Estimates from a network trained on simulations for known or invented materials.

At the ML-r2SCAN+rVV10 level, BeCd4Te5 (I-4) shows an estimated minimum direct band gap of 1.53 eV.
At the ML-r²SCAN level, ZrScSrN3 (C2/c) shows an estimated minimum direct band gap of 1.33 eV.